# Predictions of a model fitted to DFT for materials that may not exist

crystal	method	work of adhesion W_adh for rigid separation [J/m2]
1L InSe in contact with ZrC(100)	ML-r²SCAN+rVV10	0.5
1L PtSe2 in contact with Zn(0001)	ML-r²SCAN+rVV10	0.6
1L α-In2Se3 (tetrahedral In down) in contact with PdTe2	ML-r²SCAN+rVV10	0.3
1L ZrS3 in contact with Ni(100)	ML-r²SCAN+rVV10	3.8
monolayer MoSi2N4 on VS2	ML-r²SCAN+rVV10	0.3
1L ZrSe3 in contact with TiSe2	ML-r²SCAN+rVV10	0.3
1L MoSe2 in contact with RuO2(110)	ML-r²SCAN+rVV10	0.4
1L SnS2 in contact with Rh(111)	ML-r²SCAN+rVV10	3.2
1L ZrS3 in contact with 1T-TaS2	ML-r²SCAN+rVV10	0.3
monolayer HfSe2 on CoSi2(110)	ML-r²SCAN+rVV10	0.6
1L BiOCl in contact with Sc(0001)	ML-r²SCAN+rVV10	5.4
1L BiOBr in contact with graphite	ML-r²SCAN+rVV10	0.3
1L WSe2 in contact with RuO2(110)	ML-r²SCAN+rVV10	0.4
1L MoSe2 in contact with ZrTe2	ML-r²SCAN+rVV10	0.3
monolayer h-BN on TiTe2	ML-r²SCAN+rVV10	0.3
1L α-In2Se3 (octahedral In down) in contact with Ti(0001)	ML-r²SCAN+rVV10	6.5